Surrogate-model predictions

At the ML-estimated r2SCAN+rVV10 level, tetragonal Mn$_{2}$Au(001)/tetragonal PbF$_{4}$(001) (remark: this method failed a lab check: work of separation) shows a work of separation of 4.72 J/m².

According to ML-estimated r2SCAN+rVV10, tetragonal SrGa$_{4}$(101)/cubic PbSe(111) (remark: this method failed a lab check: work of separation) has a work of separation of 1.02 J/m².